These calculated values have been blurred a little, so none is exact

We ran approximate HSE06 on the nearest-neighbour configuration of the Ga_i defect and substitutional N on the O site in β-Ga2O3 and found that its binding energy (positive if they attract) (N_O(-1) + Ga_i(+1) → N_O–Ga_i(0)) is 0.95 eV. When a La_Hf substitution next to a Si_Hf substitution in HfO2 [Pca21] is calculated with approximate HSE06 (remark: the host may rearrange around La_Hf–Si_Hf(+2); the host may rearrange around La_Hf(+1)), the energy gain upon La_Hf(+1) + Si_Hf(+1) → La_Hf–Si_Hf(+2) is 0.53 eV.